Q: What does ML-HSE06 give for YPoCl (P6<sub>3</sub>mc, No. 186)?
A: The estimated band gap is 1.84 eV.

Q: What does ML-r2SCAN+rVV10 give for ordered InTe<sub>0.75</sub>S<sub>0.25</sub> (P-1, No. 2)?
A: The bulk modulus is 23.3 GPa.

Q: What does ML-HSE06 on a learned potential's paths give for vacancy-mediated Ba self-diffusion in Ba<sub>2</sub>Zr<sub>2</sub>Bi<sub>2</sub>O<sub>9</sub> (barium zirconium bismuth oxide) (Amm2, No. 38) (ion charge: 2, path: the easiest)?
A: The migration barrier E<sub>m</sub> is 3.11 eV.

Q: What does ML-PBE0 give for Bi3ScTa12O36 (Pm)?
A: The static ε<sub>r</sub> is 57.4.

Task: estimate the ML-r2SCAN and r2SCAN+rVV10 result for CdGa<sub>4</sub>P<sub>4</sub>Se (R3m, No. 160).
Answer: high-frequency dielectric constant 8.9

Task: estimate the ML-r2SCAN+rVV10 with HSE06 band edges result for I4/mmm In(101) on Pnma YAgS2(101), fit 4 (remark: this method failed a lab check).
Answer: electron barrier height 0.79 eV

Q: What does ML-r2SCAN with HSE06 band edges give for α-Ga<sub>2</sub>O<sub>3</sub>(0001) contacted by Zr<sub>5</sub>Si<sub>3</sub> (remark: this method failed a lab check)?
A: The electron barrier height is 0.05 eV.

Q: What does ML-r2SCAN+rVV10 give for a-(GeO<sub>2</sub>)<sub>0.547</sub>(Ga<sub>2</sub>O<sub>3</sub>)<sub>0.242</sub>(SnO<sub>2</sub>)<sub>0.211</sub> (remark: a learned potential made the glass)?
A: The Young modulus is 88 GPa.

Q: What does ML-r2SCAN give for RbSmP<sub>4</sub>O<sub>12</sub> (C2/c, No. 15)?
A: The E<sub>form</sub> is -2.67 eV atom⁻¹.

Task: estimate the ML-r2SCAN result for a dilute solid solution of chromium in Al (aluminum).
Answer: dissolution energy from the elemental solute -0.38 eV

Task: estimate the ML-HSE06 result for the point defect As_Ge in copper zinc germanium sulfide (Pmn2_1) (remark: further charges may be stable).
Answer: trap level E<sub>t</sub> − E<sub>v</sub> (0/-1) 1.21 eV

Q: What does ML-r2SCAN give for Be<sub>2</sub>SiC<sub>2</sub> (P-4m2, No. 115)?
A: The modulus of rigidity (G) is 207 GPa.

Task: estimate the ML-LDA result for Ga<sub>2</sub>(SeO<sub>3</sub>)<sub>3</sub> (gallium selenite) (P6<sub>3</sub>/m, No. 176).
Answer: bulk modulus 46.4 GPa

Task: estimate the ML-RPBE result for the (10-12) facet of ZrCAl<sub>4</sub> (P6/mmm, No. 191).
Answer: RPBE adsorption energy of H -0.49 eV

Task: estimate the ML-r2SCAN result for NaTaO<sub>3</sub> (sodium tantalate) (R3c, No. 161).
Answer: high-frequency dielectric constant 4.57

Q: What does ML-r2SCAN with HSE06's shift give for amorphous Zr45Al38Sr17 oxide (remark: a learned potential made the glass; this method failed a lab check)?
A: The estimated optical band gap (Tauc) is 5.43 eV.